| Formula | Symmetry | Theory | Result |
|---|---|---|---|
| B2 ScSb | - | ML-r2SCAN+rVV10 | absorption of a small sphere in water (400 to 700 nm) 12.8 μm²/μm³ |
| Ac2HPO2 | #57 | ML-r2SCAN + SOC | conduction spin splitting coefficient α 0.0000 eV Å |
| Tm3ZrN4 | Cmmm | ML-r2SCAN | cohesive energy 6.85 eV/atom |
| La4BaBiTe2 | #10 | ML-r2SCAN+rVV10 | elastic constant (C11) 74 GPa |
| Pb2ScNbS6 | #225 | ML-HSE06 | predicted least direct gap with spin-orbit coupling 0.85 eV |
| CuLa3Zn4 | #123 | ML-r2SCAN | hydrostatic bulk modulus 56 GPa |
| NaAgBiCl5 | #15 | ML-r2SCAN+rVV10 shifted to the HSE06 gap | birefringence at 589 nm 0.046 |
| BaAl2Si2O8 | #4 | ML-r2SCAN | bulk over shear modulus 1.78 |